Estimated by a model fitted to DFT

With surrogate r²SCAN+rVV10, we obtain for P63/m Nb3Se4(10-10) on I41/amd Sn(101) a W_sep of 1.23 J m⁻².